## a-Ga–Ge–Sn–Zn–O (24.8 at.% Ga, 5.4 at.% Ge, 4.7 at.% Sn, 3.9 at.% Zn and 61.2 at.% O)
ML-r2SCAN+rVV10 results
remark: a learned potential made the glass
E-modulus: 110 GPa

## AlAs/In$_x$Ga$_{1-x}$As (x = 0.5) heterojunction, (001) orientation, at the in-plane lattice constant of GaSb
ML-HSE06+SOC results
remark: this method failed a lab check
conduction band offset E$_c$(In$_{0.5}$Ga$_{0.5}$As) − E$_c$(AlAs): -0.67 eV

## Al-ended AlB$_2$ (10$\bar{1}$4) with an Os (0001) overlayer
ML-r2SCAN+rVV10 results
remark: this method failed a lab check
work of separation: 3.88 J/m²

## Ru$_2$ZrGa in P4/mmm, tetragonal
ML-r2SCAN meta-GGA results
estimated electronic band gap: 0.00 eV

## YFe$_3$Si$_2$ in P6/mmm, hexagonal
ML-r2SCAN meta-GGA results
remark: without LO-TO splitting
highest Γ-point phonon frequency: 404 cm⁻¹

## crystalline Hf$_3$Ti/amorphous ZrO$_2$, with 7 interfacial O atoms per nm²
ML-r2SCAN meta-GGA results
remark: a learned potential made the glass
unrelaxed work of adhesion: 3.35 J/m²

## amorphous Si63Sc19Al18 oxynitride with 25% N
an ML model of a learned potential results
mass density: 2.80 g/cm³

## TaNi$_{12}$Sn$_3$ in P4/mmm, tetragonal
ML-r2SCAN meta-GGA results
bare plasma frequency ω$_{pl}$: 1.92 eV